amorphous Si79Sc21 oxynitride with 9% N by ML-r2SCAN meta-GGA (remark: a learned potential made the glass) → predicted E_gap (incl. tail states) 3.71 eV